These calculated values have been blurred a little, so none is exact.

For reference, the approximate r²SCAN activation energy of diffusion for migration of the Cu_Nb–V_Nb pair in columbium is about 3.7 eV.
If approximate r²SCAN is used for interstitial Na diffusion in elemental silicon (q=+1), the resulting migration barrier (in all three dimensions) is 1.6 eV.
With approximate HSE06, the transition level below conduction band (+1/0) for a complex of a W atom occupying an In lattice site and a vacancy on the Zn sublattice (W_In–V_Zn) in indium gallium zinc oxide (P2/m, #10, an ordered alloy) is about -0.10 eV.
The entry for a complex of a P atom occupying a Si lattice site and a P atom occupying a Si lattice site (P_Si–P_Si) in zircon-type hafnium(IV) silicate records the approximate HSE06 binding energy (positive if they attract) (P_Si(-1) + P_Si(+1) → P_Si–P_Si(0)) as about 0.24 eV.
Next is migration of the Ti_Cu–V_Cu pair in copper, where approximate r²SCAN puts the vacancy formation energy at about 1.38 eV.
Applied to a Σ5(310) W GB with Si_W at the compressed site, approximate r²SCAN gives the segregation energy per defect as -0.01 eV.
Our approximate r²SCAN estimate of the binding energy (positive if they attract) (F_C(+1) + N_C(+1) → F_C–N_C(+2)) for a complex of a F atom occupying a C lattice site and a N atom occupying a C lattice site (F_C–N_C) in 4H-carborundum is about 0.10 eV.
Next is In on Sn's site next to Y on Sn's site in alpha-SnO (P4/nmm), where approximate HSE06 puts the binding energy (positive if they attract) (between neutral defects) at about 1.0 eV.
For Hf migration by the interstitial mechanism in SiC (F-43m, 3C, charge +4), the migration barrier (in all three dimensions) expected from approximate HSE06 is about 2.47 eV.
The table lists the approximate HSE06 metastable transition level below conduction band (-2/-3) for a complex of an Al atom occupying a Hf lattice site and a vacancy on the O sublattice (Al_Hf–V_O) in ferroelectric orthorhombic hafnium dioxide as about 1.0 eV.
